Surrogate-model predictions for possibly hypothetical materials (not simulated directly).

Crystal; Symmetry; Method; Remark; Result
ZnAsSr6; R-3; ML-r2SCAN meta-GGA; -; shear elastic modulus 9.5 GPa
amorphous N43Zr48B9; -; ML-r2SCAN meta-GGA; a learned potential made the glass; volumetric mass density 6.03 g/cm3